# Neural-network predictions for materials that may not exist (not first-principles results)

[ML-HSE06 hybrid DFT] YAgSnS4 (Imma), vacant Y site (Va_Y) (remark: further charges may be stable): (1+/0) level relative to the valence band maximum = 0.76 eV